film of NiSb$_2$(101) on Sc$_2$Si$_2$O$_7$(010)
functional: ML-r²SCAN+rVV10 with HSE06 band edges
remark: this method failed a lab check
electron barrier: 3.1 eV

Pm-3m VIr3(110) on F-43m ZnS(110)
functional: ML-r²SCAN+rVV10 with HSE06 band edges
remark: this method failed a lab check
electron barrier: 1.4 eV